Approximate values from a learned model for possibly hypothetical materials (not calculations):

Co46B24Fe15Si15 glass / ML-r2SCAN (remark: a learned potential made the glass; the modulus is about 15% above a fully relaxed glass's) / Young's modulus E 200 GPa
amorphous Sb33La19Se48 / ML-r2SCAN+rVV10 (remark: a learned potential made the glass) / Young's modulus E 32 GPa
Nb61Si39 glass (2.608 g/cm3) / ML-r2SCAN+rVV10 (remark: a learned potential made the glass) / Young's modulus E 207 GPa
C48H14Si38 glass (2.364 g/cm3) / ML-r2SCAN+rVV10 (remark: a learned potential made the glass) / Young's modulus E 202 GPa